Properties predicted by machine learning for real and hypothetical materials:

1. La12PuFe2Cu3Ir6 (C2/m): ML-DFT (r2SCAN) dip position in the reflection spectrum 481 nm
2. CaCrRuP2 (C2/m, no. 12): ML-DFT (r2SCAN) dip position in the reflection spectrum 528 nm
3. Ti10Co2Sn4Bi3Sb (P6_3/mmc, no. 194): ML-DFT (r2SCAN) dip position in the reflection spectrum 477 nm
4. Sr2CuGe3 (P-6m2): ML-DFT (r2SCAN) dip position in the reflection spectrum 611 nm
5. MgIrHf4 (I4/mcm, no. 140): ML-DFT (r2SCAN) dip position in the reflection spectrum 427 nm
6. ErPt4In (F-43m, no. 216): ML-DFT (r2SCAN) dip position in the reflection spectrum 747 nm
7. Bi5AsSe4 (I4/mmm): ML-r2SCAN+rVV10 dip position in the reflection spectrum 677 nm
8. CuRu2Si2 (I4/mmm, no. 139): ML-DFT (r2SCAN) dip position in the reflection spectrum 548 nm
9. RhIr3Si2 (P2_1/m, no. 11): ML-DFT (r2SCAN) dip position in the reflection spectrum 567 nm
10. Tm2MgCu4Sn3 (P-4m2): ML-DFT (r2SCAN) dip position in the reflection spectrum 533 nm
11. HfAl14 (P42/mnm): ML-DFT (r2SCAN) dip position in the reflection spectrum 540 nm
12. ZnTi3N2 (P6_3/mmc, no. 194): ML-DFT (r2SCAN) dip position in the reflection spectrum 580 nm
13. Pt5Ag2Zn (I4/mmm, no. 139): ML-DFT (r2SCAN) dip position in the reflection spectrum 539 nm
14. Cu10Al3 (P63/m): ML-DFT (r2SCAN) dip position in the reflection spectrum 456 nm
15. Y6ZnTe3S2 (C2/m, no. 12): ML-r2SCAN+rVV10 dip position in the reflection spectrum 445 nm
16. Ca3MgZn4 (P4/mmm, no. 123): ML-DFT (r2SCAN) dip position in the reflection spectrum 574 nm
17. Y2ZrTi6Al7Rh (P-1, no. 2): ML-DFT (r2SCAN) dip position in the reflection spectrum 449 nm
18. BaGe2Ga (R-3m): ML-DFT (r2SCAN) dip position in the reflection spectrum 525 nm
19. Ce4RhTe2Se (I4/m, no. 87): ML-r2SCAN+rVV10 dip position in the reflection spectrum 542 nm
20. Ti3Zn3Ni2Ag6Pt5 (P4mm, no. 99): ML-DFT (r2SCAN) dip position in the reflection spectrum 486 nm
21. RhNiRuGa (I4): ML-DFT (r2SCAN) dip position in the reflection spectrum 570 nm
22. Ca2AuZnH (P2_1/m, no. 11): ML-DFT (r2SCAN) dip position in the reflection spectrum 527 nm
23. Ga3Ca12Si (P4/mmm, no. 123): ML-DFT (r2SCAN) dip position in the reflection spectrum 454 nm
24. Ca2YZrBi4 (P2/m, no. 10): ML-r2SCAN+rVV10 dip position in the reflection spectrum 490 nm